Estimates, from a fitted model

Columns: ML-estimated κ_L [W/(m K)]; ML-estimated atomic volume [Å³]; ML-estimated enthalpy of formation [eV/atom]; ML-estimated shear modulus G [GPa]; ML-estimated highest zone-centre phonon frequency [THz]
Eu3SbAs = 1.3 32.5 -1.36 27 4.52
EuMnSb₂ = 1.9 27.2 -0.71 27 5.29
GeNi₂Zr = 3.2 14.10 -0.70 61 7.24
Eu2Ni3 = 3.8 18.71 -0.25 30 6.40
P₃RbSn₃ = 2.3 28.6 -0.31 16 10.7
Na₀.₉Co₀.₈Ni₀.₂As = 3.3 17.86 -0.39 28 9.30
Ag₃Mn₄Sb₇Sr₅ = 1.4 27.5 -0.64 27 6.13
Rh₂SiTi₅ (I4/mcm) = 6.6 15.47 -0.71 68 11.9
FeSn₃ = 1.9 20.8 -0.02 42 6.23
GeCu3N4 = 14 11.18 0.26 59 24.4
Rh₆Si₈Ta₇ = 7.0 14.43 -0.78 110 14.3
AlGeTe₃ = 1.5 29.6 -0.34 16 11.6
Ag₂S₃Zr = 0.67 20.5 -0.94 19 10.4
NaP₂ = 1.5 22.2 -0.40 15 15.2
Bi₁₂Na₄Nd = 0.62 30.7 -0.30 12 4.17
GeS₃Sb = 1.6 24.3 -0.35 15 12.1
BeMg₂Sb₂ = 2.7 23.4 -0.31 24 11.6
AgBi₂Ni₅ = 1.9 15.22 0.01 38 7.13
CsGaSb2 = 1.0 36.8 -0.40 13 6.53
Ba5Al2Sb6 = 0.79 36.6 -1.00 19 7.78
InPrSe₃ = 1.1 25.8 -1.43 26 6.45
Mg2Tl6Cd11Te16 = 0.67 32.7 -0.48 12 7.14
Ag3SiP7 = 1.7 19.04 -0.13 37 16.7
Pb₀.₉₉₅Si₀.₀₀₅S = 2.0 26.1 -0.51 30 2.06
BaBe₂Bi₂ = 4.4 26.5 -0.32 28 14.9
Eu₀.₉₆Fe₃.₈₈Co₀.₁₂Sb₁₁.₉₄ (Im3̄) = 1.6 22.6 -0.21 53 7.58
MgSb₂Sr₂ = 1.3 33.3 -1.03 21 6.96
Al₀.₇In₀.₃CuTe₂ = 4.0 27.8 -0.42 22 9.59
Eu₀.₇Sr₀.₃AgSb = 0.9 27.1 -0.79 25 4.70
HfSi₀.₀₈Ge₀.₉₂S = 8 17.29 -1.21 90 9.87
P₄Sr₃Tb₄ = 3.6 27.8 -1.25 31 7.93
K₄Re₆S₁₁ = 2.7 23.0 -0.84 17 12.4